Surrogate-model predictions

1. CoAl(110) on ZnGa2O4(001) (spinel structure): surrogate r2SCAN+rVV10 (remark: this method failed a lab check: a work of adhesion's change between two substrates) W_sep 1.35 J/m2
2. film of NdMg₂(110) [Fd3̄m] on B(112̄0) [R3̄m]: surrogate r2SCAN+rVV10 (remark: this method failed a lab check: work of separation) W_sep 3.31 J/m2
3. film of Ga(100) [Cmce] on Mo₂N(100) [I4₁/amd]: surrogate r2SCAN+rVV10 W_sep 2.63 J/m2
4. Pm-3m TmAu(100) on Pm-3m RuAl(111): surrogate r2SCAN+rVV10 W_sep 4.16 J/m2
5. film of Ga₂O₃(011̄2) [R3̄c] on YTaO₄(001) [P2/c]: surrogate r2SCAN+rVV10 W_sep 2.22 J/m2
6. film of Ag₂MoO₄(110) [Fd3̄m] on NaF(100) [Fm3̄m]: surrogate r2SCAN+rVV10 W_sep 0.42 J/m2
7. Fm-3m PtIn2(110) on Fm-3m LaSb(100): surrogate r2SCAN+rVV10 W_sep 1.28 J/m2
8. film of CaS(100) [Fm3̄m] on InSe(0001) [R3m]: surrogate r2SCAN+rVV10 W_sep 0.26 J/m2